Values estimated by a neural network (not first-principles results).

When P3 Sr1 (C2/m, no. 12) is calculated with ML-r2SCAN and r2SCAN+rVV10, the refractive index is 3.1.

When Nb1 O4 Sc1 (P2/c, no. 13) is calculated with ML-r2SCAN, of the electrons alone, at long wavelengths, the refractive index is 2.2.

When Ca2MnScO5 (Ima2) is calculated with ML-r2SCAN+U and HSE06, the refractive index is 2.0.

We ran ML-r2SCANh, of the electrons alone, at long wavelengths on Er3 Lu5 O12 (Ia-3d, no. 230) and found that its refractive index is 1.9.

When Cl2 F2 Fe1 K2 (C2/m, no. 12) is calculated with ML-HSE06, the refractive index is 1.57.

We ran ML-r2SCAN, of the electrons alone, at long wavelengths on Mo1 O1 S2 (P-1, no. 2) and found that its refractive index is 3.0.

When C₁₆H₁₂MnN₂O₄ (P-1, no. 2) is calculated with ML-r2SCAN, the refractive index is 1.8.

We ran ML-HSE06 on Mo2 O14 Ta2 W1 (P-1, no. 2) and found that its refractive index is 2.1.

When Lu1 O6 Si1 Ta1 (Pc, no. 7) is calculated with ML-HSE06, of the electrons alone, at long wavelengths, the refractive index is 2.0.

We ran ML-HSE06 on In3 O6 Y1 (R-3, no. 148) and found that its refractive index is 2.0.

When Mo1 O6 Pb1 Se1 (P-1, no. 2) is calculated with ML-HSE06, the refractive index is 2.1.

When MgMnTi2O6 (C2/c) is calculated with ML-r2SCAN+U and HSE06, the refractive index is 2.0.

We ran ML-r2SCAN on Nb2Co2InSb (I-42d) and found that its refractive index is 4.8.

When I1 O6 Sr3 (R-3, no. 148) is calculated with ML-HSE06, the refractive index is 1.8.

When Cs6Ga2HgPo7 (I-4) is calculated with ML-r2SCAN and r2SCAN+rVV10, the refractive index is 2.5.

When Mg1 O4 P2 (Cmcm, no. 63) is calculated with ML-HSE06, the refractive index is 1.7.

We ran ML-HSE06 on La2CdPtO6 (P21/c) and found that its refractive index is 2.2.

When ordered K₄ZnSi₀.₅Sn₀.₅As₅ (C2/c, no. 15) is calculated with ML-HSE06, of the electrons alone, at long wavelengths, the refractive index is 2.5.

When F1 Ga1 S1 (P4/nmm, no. 129) is calculated with ML-r2SCAN+U and PBEsol+U, the refractive index is 2.2.

When In2 Mg1 P4 Si1 (I-42m, no. 121) is calculated with ML-r2SCAN, the refractive index is 2.9.

When Al1 O4 Sb1 (I4₁md, no. 109) is calculated with ML-HSE06, the refractive index is 1.9.

We ran ML-HSE06 on Al2SiSn6Ge (R3) and found that its refractive index is 4.1.

When Ba6 Fe1 O21 Ti6 (P-1, no. 2) is calculated with ML-r2SCAN+U and HSE06, the refractive index is 2.4.

We ran ML-r2SCAN and HSE06 on Cl2 Cu3 O2 (P2₁/c, no. 14) and found that its refractive index is 2.0.